* amorphous C55B30N15 (2.857 g/cc): ML-r2SCAN+rVV10 (remark: a learned potential made the glass) tensile modulus 478 GPa
* IrNi2Ti [P4/mmm], (113) slab: ML-RPBE energy of carbon adsorption with the revised Perdew–Burke–Ernzerhof (RPBE) functional 1.76 eV
* Au3H8 [P21/c], (11-1) slab: ML-r²SCAN ionization potential 5.96 eV
* WNi4/gallium antimonide (110): ML-r²SCAN specific interface energy γi 0.66 J m⁻²